Predictions of a model fitted to DFT for real and hypothetical materials (not first-principles results).

compound; functional; remark; n-type Schottky barrier [eV]
Ti2AlN (0001) contact on cubic carbon (110), lattice match 2; ML-r2SCAN+rVV10 with HSE06 band edges; this method failed a lab check; 4.42